| Formula | Theory | Remark | CBM of the second layer relative to the first layer [eV] |
|---|---|---|---|
| GaAs0.6875Sb0.3125/Al0.875Ga0.125As0.4375Sb0.5625 heterojunction (substrate: InP(110)) | ML-HSE06 + SOC | this method failed a lab check | 0.58 |
| GaAs0.5P0.5/In0.125Al0.75Ga0.125P0.8125Sb0.1875 heterojunction (substrate: GaAs(110)) | ML-HSE06 + SOC | this method failed a lab check | -0.16 |
| Si0.28125Ge0.71875/Si0.625Ge0.375 on Si(001) | ML-HSE06 + SOC | this method failed a lab check | -0.13 |
| Hg0.25Cd0.75S0.8125Se0.1875/AlAs0.25Sb0.75 heterojunction (substrate: In0.625Al0.375As(001)) | ML-HSE06 + SOC | this method failed a lab check | 1.25 |
| Zn0.4375Cd0.5625Se/In0.5625Ga0.4375As heterojunction (substrate: InP(001)) | ML-HSE06 + SOC | this method failed a lab check | -0.24 |
| Zn0.6875Cd0.3125Te/CdSe heterojunction (substrate: CdSe(001)) | ML-HSE06 + SOC | this method failed a lab check | -1.12 |
| AlSb/In0.375Al0.625As0.4375Sb0.5625 on AlSb(001) | ML-HSE06 + SOC | this method failed a lab check | -0.43 |
| GaSb/In0.1875Al0.8125As0.5625Sb0.4375 on InP(110) | ML-HSE06 + SOC | this method failed a lab check | 0.14 |